Properties predicted by machine learning:

In0.3125Ga0.6875As0.75Sb0.25/In0.1875Al0.3125Ga0.5As heterojunction, pseudomorphic on InAs(001) by ML-HSE06 + SOC (remark: this method failed a lab check) => hole barrier from the first layer into the second 0.24 eV
Sr2ScGaS5 (Cmc21) by ML-hybrid DFT (HSE06) => electronic permittivity 5.19
Ce3ZrBN3 (Pm-3m) by ML-DFT (r2SCAN) => bulk modulus 144 GPa
ordered Sr0.5Ca1.5Sn (Pmc2_1, No. 26) by ML-DFT (r2SCAN) => hole mass 0.49 m_e
amorphous Bi0.6Al0.29Te0.11O1.55 by ML-r²SCAN+rVV10 (remark: a learned potential made the glass) => Young's modulus 55 GPa
Ca2YTh4P6 (Fm-3m) by ML-hybrid DFT (HSE06) => predicted band gap 0.00 eV
TiAl(101) on top of rock salt-structured VN(110) by ML-r²SCAN+rVV10 (remark: this method failed a lab check) => work of separation 3.95 J/m²
Cu3VTe4 (P-43m), F on Te's site, in the growth that favours it most by ML-r²SCAN+rVV10 with HSE06 band edges (remark: further charges may be stable) => formation energy with Fermi level in mid gap 2.19 eV
GaBiBa4 (P4/mmm, No. 123) by ML-r²SCAN+rVV10 => plasma frequency 2.01 eV
Zr6FeAl2 on a Si(001) substrate by ML-DFT (r2SCAN) => interface energy -0.34 J/m²
Np6Co4Ge2AsIr2 (P4/mmm, No. 123) by ML-DFT (r2SCAN) => predicted band gap 0.00 eV
V3N2 (C2/m, No. 12) by ML-DFT (PBEsol) => formation energy -1.17 eV per atom
amorphous Si54Al46 oxide by ML-DFT (r2SCAN) (remark: a learned potential made the glass) => formation energy -2.99 eV/atom
1L PtTe2/In(101) interface by ML-r²SCAN+rVV10 => unrelaxed work of separation 0.57 J/m²
WN (P-6m2), N migration by the vacancy mechanism, path: the easiest by ML-r²SCAN on a learned potential's paths => migration barrier 1.51 eV
Cu2Rh4Ge7 (C2/m, No. 12) by ML-DFT (r2SCAN) => plasma frequency 3.40 eV
P6_3/mmc Tb(10-10)/P4/nmm PbBrF(001) by ML-r²SCAN+rVV10 with HSE06 band edges (remark: this method failed a lab check; 4f levels left out) => electron barrier 0.41 eV
Si0.09375Ge0.90625/AlAs on InP0.4375Sb0.5625(001) by ML-HSE06 + SOC (remark: this method failed a lab check) => hole barrier from the first layer into the second 0.95 eV
OsO2 on a diamond(001) substrate by ML-r²SCAN with HSE06 band edges (remark: this method failed a lab check) => electron barrier 4.00 eV
LaY3Nb4Cr3O25 (P-1) by ML-DFT (r2SCAN) => electronic permittivity 4.12
ZnLaAsO (P4/nmm, No. 129), copper replacing lanthanum by ML-DD-RSH-CAM (remark: further charges may be stable) => transition level above valence band (+1/0) 0.01 eV
V4Ba3O13 (C2/c, No. 15) by ML-DFT (r2SCAN) => shear modulus 16.2 GPa
RuLi2P (P6_3/mmc, No. 194) by ML-DFT (r2SCAN) => phonon-limited resistivity at 300 K 25.0 μΩ cm
Fd-3m La2Zr2O7(110) on Fm-3m MgO(100) by ML-r²SCAN+rVV10 (remark: this method failed a lab check) => work of separation 0.69 J/m²